Estimates for ideal, clean interfaces

surrogate r2SCAN+rVV10 gives a film of orthorhombic Ir₂Si(010) on tetragonal TlAlF₄(001) (remark: this method failed a lab check: work of separation) a work of separation of 0.44 J m⁻².
surrogate r2SCAN+rVV10 predicts that a film of orthorhombic CaZrO₃(100) on orthorhombic LaScO₃(001) has a work of separation of 2.88 J m⁻².
surrogate r2SCAN+rVV10 predicts that P3121 IrGe4(10-11) on P63/mmc La(0001) has a work of separation of 2.79 J m⁻².
surrogate r2SCAN+rVV10 predicts that a film of B2 LiTl(111) on α-GaGeTe(0001) (remark: this method failed a lab check: work of separation) has a work of separation of 0.49 J m⁻².
surrogate r2SCAN+rVV10 predicts that a film of tetragonal Zr₃Te(101) on orthorhombic KAuO₂(010) (remark: this method failed a lab check: work of separation) has a work of separation of 1.85 J m⁻².
surrogate r2SCAN+rVV10 predicts that a film of tetragonal Ta₅Si₃(110) on cubic FeNi₃(110) has a work of separation of 5.2 J m⁻².
surrogate r2SCAN+rVV10 predicts that a film of TiO₂(101) [I4₁/amd] on yellow TlI(010) has a work of separation of 0.33 J m⁻².
surrogate r2SCAN+rVV10 predicts that a film of hexagonal BeO(112̄0) on rhombohedral KBrO₃(112̄0) has a work of separation of 0.65 J m⁻².